- Na2LaCuPdO5 (P-1): ML-r²SCAN static dielectric constant 13.2
- WMo2MnC2 (Pc): ML-r²SCAN estimated band gap 0.00 eV
- amorphous Si-Al-Ta-O (cation ratio Si:Al:Ta = 76:13:11): an ML model of a learned potential ρ 2.76 g/cm³
- film of Cu2WS4(001) on TiN(100): ML-r2SCAN+rVV10 (remark: this method failed a lab check) work of separation (WoS) 0.76 J m⁻²
- Cu4ZnP10 (R3m): ML-r2SCAN+rVV10 B_0 88 GPa
- Sr(OH)2 (P-3m1), neutral Sr-site vacancy, Sr-rich: ML-r2SCAN+rVV10 ΔE_f 9.65 eV
- Cu4Zn3Al(213) surface (I4/mmm): ML-RPBE hydrogen adsorption energy calculated with the RPBE functional 0.03 eV
- Rb2Cr2O7 (C2/c): ML-r²SCAN shear modulus μ 8.9 GPa